ML-r2SCAN with HSE06 band edges gives a Ni₃B/Ge(111) stack (remark: this method failed a lab check) an electron barrier of 0.62 eV.